Lab notebook, p. 12: cubic SiTa3 (Pm-3n, No. 223), ML-estimated lattice parameter = 5.163 Å